# Neural-network predictions (not simulated directly)

Calculations on a vacancy on the Se sublattice (VSe) in Cu2 Ge1 S2 Se2 Zn1 (Pmn21) (at the defect's most favorable μ limit) with ML-r2SCAN with HSE06 band edges (remark: further charges may be stable) yield a defect formation energy E^f for a mid-gap Fermi level of 1.64 eV.
With ML-r2SCAN+rVV10, we obtain for the (110) surface of Al1 Fe3 Ge4 Li7 (P-43m) a WF of 3.24 eV.
Calculations on the (101) surface of NbWGe (Pnma) with ML-r²SCAN yield a surface energy γ of 1.92 J m-2.
Calculations on Ir1 Mn1 S1 Zr1 (F-43m) with ML-r²SCAN yield a formation energy from the elements of -0.83 eV per atom.